Surrogate-model predictions

compound & space group & system & functional & remark & result \\
\hline
bulk hexagonal BN & - & nitrogen vacancy beside substitutional hafnium on the boron sublattice & surrogate HSE06 & shallow levels aren't counted & transition level above valence band (+1/0) 2.53 eV \\
zinc-blende ZnS & - & Sb substituting for Zn and interstitial Ni on neighbouring sites & ML-estimated HSE06 & - & binding energy of the -1 complex 0.47 eV \\
bixbyite Y2O3 & - & Sn replacing an Y atom next to interstitial Cl & surrogate HSE06 & - & binding energy (positive if they attract) (Sn_Y(-1) + Cl_i(-1) → Sn_Y–Cl_i(-2)) 0.21 eV \\
wurtzite BeO & P63mc & Si_Be-Cl_i pair & estimated HSE06 & - & binding energy (positive if they attract) (Fermi level at mid-gap) 1.1 eV \\
ferroelectric orthorhombic HfO2 & - & N_O-Ni_Hf pair & ML-estimated HSE06 & - & binding energy (positive if they attract) (N_O(-1) + Ni_Hf(-3) + e⁻ → N_O–Ni_Hf(-5)) -0.4 eV \\
beta-Si3N4 & - & interstitial K directly beside interstitial Na & ML-predicted HSE06 & - & pair binding energy (K_i(+1) + Na_i(+1) → K_i–Na_i(+2)) -0.43 eV \\
HfZrO4 & Pc & complex of a Br atom occupying an O site and a missing O atom, an ordered alloy & estimated HSE06 & - & binding energy when E_F lies at the conduction band's bottom 0.91 eV \\
CdTe & F-43m & Br_i [+3], zinc-blende & ML-r2SCAN & - & rate-limiting migration barrier 0.89 eV \\
alpha-quartz GeO2 & - & F on O's site next to Sr on Ge's site & ML-predicted HSE06 & - & binding energy (positive if they attract) (between neutral defects) 5.06 eV \\
diamond cubic Si & Fd-3m & nearest-neighbor pair of a Si_i interstitial and substitutional Ta on the Si sublattice & ML-estimated HSE06 & - & binding energy evaluated at mid-gap 0.74 eV \\
bixbyite In2O3 & - & complex of F on the O site and substitutional Si on the O sublattice & ML-predicted HSE06 & - & binding energy for E_F pinned at the host's own trapped hole's level -1.5 eV \\
ZnSe & F-43m & Te_i(0), zinc-blende & estimated HSE06 & - & kinetic barrier to long-range diffusion 0.74 eV \\
HfSiO4 & I41/amd & interstitially diffusing Nb with charge +3, zircon-type & ML-r2SCAN & - & kinetic barrier to long-range diffusion 0.61 eV \\
β-Ga2O3 & C2/m & Ca on Ga's site next to interstitial N & ML-estimated HSE06 & shallow levels aren't counted & transition level above valence band (+1/0) 1.78 eV \\
zircon, ZrSiO4 & - & As_O-Li_Zr pair & ML-HSE06 & - & reaction energy gain for As_O(0) + Li_Zr(-3) → As_O–Li_Zr(-3) 0.8 eV \\
wurtzite AlN & P63mc & N interstitial directly beside the Ca-on-Al substitution & ML-HSE06 & shallow levels aren't counted & -1/-2 charge-state transition energy above the VBM 3.42 eV \\
4H-SiC & - & beryllium substituting for silicon paired with zinc on the silicon site & estimated HSE06 & - & neutral-state association energy 0.51 eV \\
TiO2 & - & +2 state of Se_int, rutile & surrogate r2SCAN & - & energy barrier for diffusion (excluding formation) 1.06 eV \\
litharge-type SnO & - & C_O-Y_Sn pair & ML-HSE06 & - & pair binding energy (C_O(0) + Y_Sn(+1) + h⁺ → C_O–Y_Sn(+2)) 0.13 eV \\
cubic Sc2O3 & Ia-3 & single Sn atom replacing Sc as a nearest neighbour of the Ni_i defect & ML-estimated HSE06 & shallow levels aren't counted & -1/-2 ionization level above the VBM 5.64 eV \\
theta-Al2O3 & C2/m & zinc at an aluminum site beside lithium substituting for aluminum & surrogate HSE06 & shallow levels aren't counted & 0/-1 ionization level above the VBM 1.14 eV \\
wurtzite ZnO & - & Al on Zn's site next to Re on Zn's site & estimated HSE06 & - & binding energy evaluated at the conduction band's bottom -0.5 eV \\
α-quartz SiO2 & - & Sb in place of one Si atom beside substitutional P on the O sublattice & ML-predicted HSE06 & - & binding energy (positive if they attract) (between neutral defects) 3.89 eV \\
2H-WS2 & - & substitutional P on the S site and the Hf-on-W substitution on neighbouring sites & surrogate HSE06 & - & binding energy (positive if they attract) (Hf_W(0) + P_S(0) → Hf_W–P_S(0)) 0.34 eV \\
diamond-cubic Ge & - & N_Ge-F_i pair & ML-estimated HSE06 & shallow levels aren't counted & 0/-2 charge-state transition energy above the VBM 0.75 eV \\
zinc-blende GaP & - & nearest-neighbor pair of a Zr_Ga substitution and Mg substituting for Ga & ML-estimated HSE06 & - & charge-conserving binding energy for Mg_Ga(-1) + Zr_Ga(0) → Mg_Ga–Zr_Ga(-1) 0.1 eV \\
zinc-blende AlAs & F-43m & Al vacancy as a nearest neighbour of the As interstitial & surrogate HSE06 & - & stabilization energy of the pair in v_Al(-1) + As_i(+1) → v_Al–As_i(0) 2.98 eV \\
C & Fd-3m & 1NN complex of C at an interstitial site with Na at an interstitial site & estimated HSE06 & - & binding energy (positive if they attract) (C_i(-2) + Na_i(+1) → C_i–Na_i(-1)) 4.98 eV \\
BAs & - & interstitial Br atoms in charge state +1, zinc-blende & surrogate r2SCAN & - & migration energy 1.82 eV \\
zinc-blende GaAs & - & Cu interstitial next to interstitial F & surrogate HSE06 & - & complex binding energy, Cu_i(+1) + F_i(-1) → Cu_i–F_i(0) 0.56 eV \\
monoclinic ZrO2 & - & Na on Zr's site next to a vacancy of O & estimated HSE06 & shallow levels aren't counted & +1/-1 level, VBM-referenced 1.24 eV \\
wurtzite GaN & - & Ge substituting for Ga paired with a K interstitial & ML-estimated HSE06 & - & Fermi-level-dependent binding energy at the valence band's top -0.44 eV \\